## Lu2Sc4TeSe2O18 (P321)
ML-HSE06, on the structure from r²SCANh results
optical dielectric constant ε_∞ calculated with HSE06: 3.75

## hexagonal Cs3Gd2Br9 (P63/mmc, No. 194)
ML-HSE06 results
predicted band gap: 4.72 eV

## monoclinic Fe2(PO4)Cl (C2/c, No. 15), (010) face, from the bulk band edges
ML-r²SCAN+U results
valence band maximum below the vacuum level: 6.05 eV

## monoclinic Ba7MgGa32O56 (C2, No. 5)
ML-r2SCAN results
remark: without LO-TO splitting
highest phonon wavenumber at q = 0 (without LO–TO splitting): 816 cm⁻¹

## F-43m ZnS(110) on P63/mmc GaS(0001)
ML-r²SCAN+rVV10 with HSE06 band edges results
valence-band edge of the film above that of the substrate: -0.61 eV

## ZrRu2 on ZnS(001)
ML-r2SCAN results
specific interfacial energy: 0.14 J m⁻²

## TmFePt6 (P4/mmm), (113) surface
ML-r2SCAN results
work function φ: 4.68 eV

## orthorhombic GdAuAs2 (Pnma, No. 62), single Au ↔ Gd site swap, charge: 0
ML-r2SCAN results
antisite pair formation energy (nearby sites): 2.22 eV

## tetragonal La3Ag (P4/mmm, No. 123)
ML-r2SCAN results
bulk modulus B_0: 33.0 GPa

## orthorhombic MgZnAs2Se5 (Cmc21, No. 36)
ML-DD-RSH-CAM with spin-orbit coupling results
predicted band gap: 1.43 eV

## cubic V3CuC (Im-3, No. 204), single Cu ↔ V site swap, charge: 0
ML-r2SCAN results
antisite pair formation energy (nearby sites): 1.92 eV

## GeSeS glass (atomic ratio Ge:Se:S = 19:48:33)
ML-r²SCAN+rVV10 results
remark: a learned potential made the glass
density: 3.47 g/cm^3

## P42/mnm MgF2(100) on P63/mmc BN(0001)
ML-r²SCAN+rVV10 with HSE06 band edges results
valence-band edge of the film above that of the substrate: -4.86 eV

## rhombohedral Fe5Mn4Ge (R-3m, No. 166), (0001) face
ML-r2SCAN results
work function φ: 4.57 eV

## triclinic ZnPb2Zr3Ta2O16 (P1, No. 1), (211) face
ML-r2SCAN results
E_surf: 1.14 J m⁻²

## film of Sr2Nb2O7(010) (Cmc21) on BaTiO3(010) (Amm2)
ML-r²SCAN+rVV10 with HSE06 band edges results
valence-band edge of the film above that of the substrate: -0.73 eV